Approximate values from a learned model for possibly hypothetical materials (not first-principles results):

TiN (001) in contact with Ga-terminated Ti$_{2}$GaC (0001) | ML-r2SCAN+rVV10 (remark: this method failed a lab check) | work of separation W$_{sep}$ 1.57 J/m2
crystalline RuZrN2 on amorphous HfSiO4 | ML-r²SCAN (remark: a learned potential made the glass) | work of separation W$_{sep}$ without relaxation 1.49 J/m2
Pr$_{3}$Er$_{21}$Fe$_{8}$Ge$_{24}$ in P4$_{2}$mc | ML-r²SCAN | unscreened plasma frequency 1.37 eV
Cd$_{2}$SiNiTe$_{5}$ in P-1 | ML-r²SCAN | electronic part of the relative permittivity at the r²SCAN level 10.0
film of TiRu (100) on CuGaS$_{2}$ (103) | ML-r2SCAN+rVV10 (remark: this method failed a lab check) | work of separation W$_{sep}$ 3.20 J/m2
Te$_{0.35}$Ge$_{0.33}$As$_{0.32}$ glass | ML-r2SCAN with HSE06's shift (remark: a learned potential made the glass; this method failed a lab check) | predicted optical band gap E$_{g}$ from the Tauc plot 0.51 eV
ordered Hf$_{2}$BiSb$_{0.5}$P$_{0.5}$ in P-3m1 | ML-r²SCAN | predicted energy gap 0.00 eV
C$_{6}$H$_{6}$Ag$_{2}$N$_{4}$Sn in C2/c | ML-HSE | predicted energy gap 3.35 eV